Properties predicted by machine learning for materials that may not exist:

ML-DFT (r2SCAN) run on Nb3Pt2AlB4 (P6_3/mmc, no. 194) finished: modulus of elasticity in shear = 119 GPa
ML-DFT (r2SCAN) run on Nd7Sc8ThO24 (Pm, no. 6) finished: modulus of elasticity in shear = 82 GPa